formula & space group & case & theory & remark & result \\
\hline
zirconium aluminum hafnium yttrium oxynitride glass (Al/(Zr+Al+Hf+Y) = 0.31, Hf/(Zr+Al+Hf+Y) = 0.11, Y/(Zr+Al+Hf+Y) = 0.11, N/(N+O) = 0.49) & - & - & ML-r²SCAN+rVV10 & a learned potential made the glass & Young's modulus of elasticity 149 GPa \\
tetragonal ScTaCo$_{2}$Bi$_{2}$ & I$\bar{4}$2d & - & ML-r2SCAN & - & bulk modulus 134 GPa \\
RuTa/a-HfSiO$_{4}$ interface, with 2 interfacial O atoms per nm² & - & - & ML-r2SCAN & a learned potential made the glass; this method failed a lab check & effective metal work function 4.5 eV \\
CaLaAlTaO5N & Imm2 & (100) surface & ML-r2SCAN & - & valence band maximum below the vacuum level 5.4 eV \\
Ge$_{0.1}$Te$_{0.81}$Se$_{0.09}$ glass & - & - & ML-r²SCAN+D3 & a learned potential made the glass & predicted bandgap energy with band tails omitted 0.9 eV \\
Pnma P2O5(100) on P-3m1 CaMg2As2(0001) & - & - & ML-r²SCAN+rVV10 with HSE06 band edges & - & barrier height for holes going from P$_{2}$O$_{5}$ to CaMg$_{2}$As$_{2}$ -7.1 eV \\
orthorhombic Ti$_{3}$Zn$_{9}$Si$_{8}$Pt$_{28}$ & Amm2 & - & ML-r2SCAN & - & ρ(300 K) 38 μΩ·cm \\
tetragonal RbVSiO$_{5}$ & P$\bar{4}$ & - & ML-r2SCAN & - & electronic part of the relative permittivity at the r²SCAN level 2.8 \\